According to ML-r²SCAN, BaSrSb4 (Immm) has a single-crystal elastic constant C33 of 58 GPa. At the ML-r²SCAN level, Sr4MgCu2 (I4mm) shows a single-crystal elastic constant C33 of 31 GPa. At the ML-r²SCAN level, AuPtSn4 (P4/mmm) shows a single-crystal elastic constant C33 of 115 GPa. According to ML-r2SCAN+U, N7OSn6 (#6) has a single-crystal elastic constant C33 of 205 GPa. According to ML-r2SCAN+rVV10, Cl5Pb2Tl (#62) has a single-crystal elastic constant C33 of 44 GPa. According to ML-r²SCAN, Cu3InSb4Sr2 (#129) has a single-crystal elastic constant C33 of 103 GPa. At the ML-r²SCAN level, Ag5Al12Au6Ga7La3 (#65) shows a single-crystal elastic constant C33 of 145 GPa. According to ML-r²SCAN, Fe2O35Rb10Sn3V10 (#14) has a single-crystal elastic constant C33 of 72 GPa.